Approximate values from a learned model for known or invented materials (not calculations)

Q: What does ML-r²SCAN+rVV10 give for the (01-12) surface of Cd2Al4Cr3S12 (space group P-3m1)?
A: The E_surf is 0.73 J/m².